A fitted model's guesses for real and hypothetical materials (not first-principles results)

film of iridium(111) on rock salt-structured lithium chloride (110) | ML-r²SCAN+rVV10 (remark: this method failed a lab check) | work of separation 0.6 J/m²
film of beryllium(0001) on Co2Si-structured dinickel silicide (100) | ML-r²SCAN+rVV10 (remark: this method failed a lab check) | work of separation 3.4 J/m²
Pb(001) on TaN-ended TaN(11−21) (ε-TaN structure) | ML-r²SCAN+rVV10 (remark: this method failed a lab check) | work of separation 1.4 J/m²
film of AgMg(110) on TaN-terminated tantalum nitride (10−11) (tungsten carbide type) | ML-r²SCAN+rVV10 (remark: this method failed a lab check) | work of separation 2.1 J/m²
Re(0001) on TiSi2(010) (C49 structure) | ML-r²SCAN+rVV10 (remark: this method failed a lab check) | work of separation 4.3 J/m²
film of lithium(110) on spinel-structured zinc aluminate (001) | ML-r²SCAN+rVV10 (remark: this method failed a lab check) | work of separation 1.3 J/m²
film of tantalum(110) on C40-structured tantalum disilicide (0001) | ML-r²SCAN+rVV10 (remark: this method failed a lab check) | work of separation 5.1 J/m²
film of silver(111) on monazite-structured lanthanum phosphate (010) | ML-r²SCAN+rVV10 (remark: this method failed a lab check) | work of separation 0.5 J/m²
Ce(111) on Al-ended V2AlC(0001) (211 MAX structure) | ML-r²SCAN+rVV10 (remark: this method failed a lab check) | work of separation 2.8 J/m²
film of chromium(110) on Ti-terminated Mn5Si3-structured pentatitanium trisilicide (10−11) | ML-r²SCAN+rVV10 (remark: this method failed a lab check) | work of separation 3.6 J/m²
film of lithium(110) on C40-structured tantalum disilicide (0001) | ML-r²SCAN+rVV10 (remark: this method failed a lab check) | work of separation 2.1 J/m²
film of vanadium(110) on α-MoB-structured molybdenum monoboride (112) | ML-r²SCAN+rVV10 (remark: this method failed a lab check) | work of separation 5.3 J/m²